Task: estimate the ML-r²SCAN+rVV10 result for Tl2SiO2(OH)2·5H2O (space group P21, no. 4).
Answer: electron band mass 1.2 mₑ